- SnZr4C2Te (space group P-6m2): ML-r²SCAN free-carrier plasma frequency 3.88 eV
- CdY2Si3 (space group Cmmm): ML-r²SCAN free-carrier plasma frequency 3.83 eV
- AlZnNiLa (space group R3m): ML-r²SCAN free-carrier plasma frequency 4.02 eV
- Zn3Al3Ca38Ba5Ge6 (space group C2/m): ML-r²SCAN free-carrier plasma frequency 1.34 eV
- SrRhAu2Bi2 (space group P-3m1): ML-r2SCAN+rVV10 free-carrier plasma frequency 4.20 eV
- ZrCuZnCd (space group P1): ML-r²SCAN free-carrier plasma frequency 3.84 eV
- BiInCa4 (space group P4/mmm): ML-r²SCAN free-carrier plasma frequency 1.34 eV
- Ni5Mg3Bi14As2O48 (space group Imm2): ML-r2SCAN+U free-carrier plasma frequency 0.66 eV
- NbAu3Zn2 (space group P4/mmm): ML-r²SCAN free-carrier plasma frequency 6.72 eV
- Pd5AgP (space group P4/mmm): ML-r²SCAN free-carrier plasma frequency 5.04 eV
- Ga2ZnBaGe (space group Imm2): ML-r²SCAN free-carrier plasma frequency 3.62 eV
- Hf4OAs2Rh (space group P-3m1): ML-r²SCAN free-carrier plasma frequency 3.23 eV
- Si2Cu3 (space group C2/m): ML-r²SCAN free-carrier plasma frequency 5.69 eV
- ScMnPd2 (space group P4/mmm): ML-r²SCAN free-carrier plasma frequency 4.72 eV
- Ba2InGa (space group C2/m): ML-r²SCAN free-carrier plasma frequency 1.85 eV
- Er3Ce3Si7 (space group P-62m): ML-r²SCAN free-carrier plasma frequency 1.85 eV